Estimated by a model fitted to DFT

| crystal | space group | case | theory | remark | result |
|---|---|---|---|---|---|
| cubic Y2O3 | - | defect pair of an interstitial C atom and a Ca dopant on an Y site | estimated HSE06 | shallow levels aren't counted | transition level below conduction band (+3/+1) 2.91 eV |
| h-BN | P63/mmc | Si on N's site next to Sn on B's site | estimated HSE06 | shallow levels aren't counted | transition level below conduction band (-1/-2) 0.81 eV |
| rutile TiO2 | P42/mnm, #136 | defect pair of a La dopant on a Ti site and a C dopant on an O site | surrogate HSE06 | shallow levels aren't counted | transition level below conduction band (0/-1) 0.67 eV |
| beta-Si3N4 | P63/m, #176 | defect pair of an interstitial Na atom and a La dopant on a Si site | ML-estimated HSE06 | shallow levels aren't counted | transition level below conduction band (0/-2) 0.53 eV |
| HfO2 | Pca21 | In on Hf's site next to Si on Hf's site | estimated HSE06 | shallow levels aren't counted | transition level below conduction band (+1/0) 5.45 eV |
| periclase (MgO) | - | defect pair of a Ti dopant on a Mg site and a Fe dopant on a Mg site | ML-estimated HSE06 | shallow levels aren't counted | transition level below conduction band (+1/0) 1.65 eV |
| α-Al2O3 | R-3c, #167 | defect pair of a Zn dopant on an Al site and a Na dopant on an Al site | estimated HSE06 | shallow levels aren't counted | transition level below conduction band (-2/-3) 5.7 eV |